# Machine-learning estimates for real and hypothetical materials (not calculations)

With ML-r2SCAN+rVV10, we obtain for Rh(001) on MoSi2(101) (molybdenum disilicide structure) (remark: this method failed a lab check) a work of separation (WoS) of 5.10 J/m^2.

Calculations on Sc on the Cu site in YCuO₂ (P6₃/mmc) (defect formation energy minimized over growth conditions) with ML-r2SCAN with HSE06 band edges (remark: further charges may be stable) yield a formation energy ΔEf with the Fermi level at the center of the bandgap of 5.13 eV.

Calculations on the (010) facet of Sr₄Ge₃Se₅ (Pca2₁) with ML-RPBE yield a sulfur adsorption energy calculated with the RPBE functional of -0.26 eV.

Calculations on Sn on the In site in InGa₂As₃ (Cc) with ML-r2SCAN+rVV10 with HSE06 band edges (remark: further charges may be stable) yield a (0/+) defect level above the top of the valence band of 0.99 eV.